Surrogate-model predictions

Zn(0001) on Sn-ended SrSnO3(010) (orthorhombic perovskite structure) / ML-predicted r2SCAN+rVV10 (remark: this method failed a lab check: a work of adhesion's change between two substrates) / work of separation W_sep: 1.23 J m⁻²